Learned estimates of DFT results (not simulated directly)

Calculations on Rh(SeO4)2 (space group C2/m) with ML-PBEsol+U yield an electronic permittivity of 5.24. With ML-hybrid DFT (HSE06), we obtain for LiMgSb (space group F-43m) an electronic permittivity of 8.1. With ML-DFT (r2SCAN), we obtain for RbBaSnNbO6 (space group F-43m) an electronic permittivity of 4.58. With ML-hybrid DFT (HSE06), we obtain for DyY2Ta3O12 (space group I41/a) an electronic permittivity of 4.14.